Estimated by a model fitted to DFT

| Crystal | Symmetry | Case | Method | Binding energy in the neutral charge state [eV] |
|---|---|---|---|---|
| zinc-blende GaAs | F-43m | Al replacing a Ga atom paired with a Li interstitial | ML-estimated HSE06 | -0.06 |